Q: What does ML-r2SCAN give for Sr₃La₁₂Zn (space group P4/mmm)?
A: The lowest principal unscreened plasma frequency is 1.8 eV.

Task: estimate the ML-r2SCAN+rVV10 result for AlGa₂Sb₁₂Te₂₁ (space group P4/mmm).
Answer: cohesive energy per atom 2.8 eV/atom